Crystal, Symmetry, Theory, Rigidity modulus [GPa]
cubic MnRhNi₂, Fm3̄m, ML-r2SCAN, 84
tetragonal SrNb₄O₆, P4/mmm, ML-r2SCAN, 111
WMo2Rh, Fm-3m, ML-r2SCAN, 103
VNSe, Pmmn, ML-r2SCAN+rVV10, 35
tetragonal TaPa₄H₄, I4/m, ML-r2SCAN+rVV10, 45
Ca2Ag3, R-3m, ML-r2SCAN, 15
cubic PdPtAuBi, F4̄3m, ML-r2SCAN, 15
Sr7SiP6, P1, ML-r2SCAN, 28
tetragonal Al₁₅In₆Ni₃As₂S, P4̄m2, ML-r2SCAN+rVV10, 39
monoclinic Sc₄Hf₈Ta₄C₁₅, P2/c, ML-r2SCAN, 189
orthorhombic KSn₆Te₈, Immm, ML-r2SCAN+rVV10, 16
ScZr2Pd, Cmcm, ML-r2SCAN, 33